Approximate values from a learned model for materials that may not exist

* barium beryllium oxide (BaBe2O3) (space group #71), temperature: 300 K: ML-DFT-r2SCAN median phonon group velocity (heat-carrying modes) 3.53 km s⁻¹